These calculated values have been blurred a little, so none is exact

At the approximate HSE level, the (Ti$_{\mathrm{Hf}}$–F$_{\mathrm{O}}$) defect complex in HfO$_2$ (hafnia) (#29) shows an E$_b$ (Fermi level in the middle of the gap, isolated defects minus complex) of -0.33 eV.
At the approximate HSE level, Ge on Si's site next to P on C's site in 4H-SiC (P63mc) shows an E$_b$ (Fermi level at the valence band maximum, isolated defects minus complex) of -0.31 eV.
According to approximate HSE, Ti$_{\mathrm{Si}}$ in β-silicon nitride (#176) has a (−/2−) charge transition level above the VBM of 5.69 eV.
At the approximate HSE level, the (H$_{\mathrm{i}}$–V$_{\mathrm{Ti}}$) defect complex in rutile titania (#136) (remark: sensitive to the host's soft mode; the host may rearrange around v_Ti–H_i(0); the host may rearrange around v_Ti(0)) shows an E$_b$ (neutral pair from neutral constituents, isolated defects minus complex) of 2.52 eV.
According to approximate r²SCAN, interstitial S (S$_{\mathrm{i}}$) diffusion in AlN (aluminum nitride) (neutral) has a ΔE$_m$ for 3D migration of 1.09 eV.
At the approximate r²SCAN level, N migration by the interstitial mechanism in WSe2 (P63/mmc) (bulk 2H, charge -1) shows a migration energy for two-dimensional diffusion in the (0 0 1) plane of 2.73 eV.
At the approximate HSE level, the (V$_{\mathrm{La}}$–Zr$_{\mathrm{La}}$) defect complex in A-lanthana (remark: the host may rearrange around Zr_La–v_La(+1); the host may rearrange around v_La(0)) shows an E$_b$ (Zr$_{\mathrm{La}}^{+}$ + V$_{\mathrm{La}}^{0}$ → (Zr$_{\mathrm{La}}$-V$_{\mathrm{La}}$)$^{+}$, isolated defects minus complex) of 0.83 eV.
At the approximate HSE level, the (Sc$_{\mathrm{Ga}}$–In$_{\mathrm{Ga}}$) defect complex in GaN (gallium(III) nitride) shows an E$_b$ (Fermi level at the conduction band minimum, isolated defects minus complex) of -0.02 eV.